Estimated by a model fitted to DFT

With ML-r²SCAN+rVV10, we obtain for P63/mmc Be(0001) on Cmmm Ta5B6(010) a W_sep of 4.62 J/m2.
With ML-r²SCAN+rVV10, we obtain for the ScNi2 (100)/PdGa (100) interface a W_sep of 3.33 J/m2.
Calculations on the Pa (110)/Al5C3N (0001) interface with ML-r²SCAN+rVV10 (remark: this method failed a lab check: work of separation) yield a W_sep of 2.49 J/m2.
With ML-r²SCAN+rVV10, we obtain for P-3m1 PtS2(0001) on R-3m SmSI(0001) a W_sep of 0.2 J/m2.
With ML-r²SCAN+rVV10, we obtain for Fd-3m LiGa(111) on P63mc MoN(11-20) a W_sep of 2.28 J/m2.
Calculations on the Ag (110)/AlInAs2 (100) [zincblende (110)] interface with ML-r²SCAN+rVV10 (remark: this method failed a lab check: work of separation) yield a W_sep of 1.22 J/m2.
With ML-r²SCAN+rVV10, we obtain for the PdCu3 (100)/Pd3S (001) interface a W_sep of 3.09 J/m2.
With ML-r²SCAN+rVV10, we obtain for the NbB2 (0001)/KLaTe2 (0001) interface (remark: this method failed a lab check: work of separation) a W_sep of 0.5 J/m2.
With ML-r²SCAN+rVV10, we obtain for P63/mmc Hf(0001) on I-4 Zr3Te(110) a W_sep of 3.83 J/m2.
Calculations on K-ended KMgF3 (001) with a Cr (110) overlayer with ML-r²SCAN+rVV10 (remark: this method failed a lab check: a work of adhesion's change between two substrates) yield a W_sep of 0.27 J/m2.
Calculations on the Re (10-10)/Ge2As2Te5 (0001) interface with ML-r²SCAN+rVV10 (remark: this method failed a lab check: work of separation) yield a W_sep of 1.81 J/m2.
Calculations on the LaSe (100)/rhombohedral Ga2O3 (10-11) interface with ML-r²SCAN+rVV10 (remark: this method failed a lab check: work of separation) yield a W_sep of 2.18 J/m2.
With ML-r²SCAN+rVV10, we obtain for the Li2S (111)/AlP (111)A interface a W_sep of 1.04 J/m2.
With ML-r²SCAN+rVV10, we obtain for the LuMg (100)/ZrRu (100) interface a W_sep of 4.59 J/m2.
With ML-r²SCAN+rVV10, we obtain for R-3m PtCoO2(0001) on R3m NiS(11-20) a W_sep of 3.65 J/m2.
With ML-r²SCAN+rVV10, we obtain for the RbGeI3 (100)/BeTe (100) interface a W_sep of 0.69 J/m2.